R-3m RbLuO2(10-14) on Immm Li2PdO2(001) / ML-r²SCAN+rVV10 with HSE06 band edges / valence band lineup (RbLuO2 measured from Li2PdO2): -0.6 eV
F-43m ZnTe(110) on F-43m InP(100) / ML-r²SCAN+rVV10 with HSE06 band edges / valence band lineup (ZnTe measured from InP): 0.3 eV
ZnGa2Te4(100) on a CaMg2N2(0001) substrate / ML-r²SCAN+rVV10 with HSE06 band edges / valence band lineup (ZnGa2Te4 measured from CaMg2N2): -0.7 eV
cubic CsPbBr3(100) on an Y2MoO6(100) substrate / ML-r²SCAN+rVV10 with HSE06 band edges / valence band lineup (CsPbBr3 measured from Y2MoO6): 2.2 eV
SrWO4(001) on a Rb2HgO2(101) substrate / ML-r²SCAN+rVV10 with HSE06 band edges / valence band lineup (SrWO4 measured from Rb2HgO2): -2.3 eV
CuCrO2(1-102) on a Cu2O(110) substrate / ML-r²SCAN+rVV10 with HSE06 band edges / valence band lineup (CuCrO2 measured from Cu2O): -0.5 eV
BeO(10-10) on a CaGeN2(100) substrate / ML-r²SCAN+rVV10 with HSE06 band edges / valence band lineup (BeO measured from CaGeN2): -2.4 eV
HfGeTe4(010) on a Fe2O3(10-11) substrate / ML-r²SCAN+rVV10 with HSE06 band edges / valence band lineup (HfGeTe4 measured from Fe2O3): 2.2 eV
GeF2(011) on a GaAs(111)A substrate, fit 2 / ML-r²SCAN+rVV10 with HSE06 band edges / valence band lineup (GeF2 measured from GaAs): -2.5 eV
Pmc21 AlGaN2(100) [wurtzite (11-20)] on Imma NiFe2O4(100) [spinel (110)] / ML-r²SCAN+rVV10 with HSE06 band edges / valence band lineup (AlGaN2 measured from NiFe2O4): -0.6 eV
BaPdS2(010) on a SnS2(0001) substrate, fit 2 / ML-r²SCAN+rVV10 with HSE06 band edges / valence band lineup (BaPdS2 measured from SnS2): 1.4 eV
Ca3BiN(100) on a Rb2PaF7(11-1) substrate / ML-r²SCAN+rVV10 with HSE06 band edges / valence band lineup (Ca3BiN measured from Rb2PaF7): 6.1 eV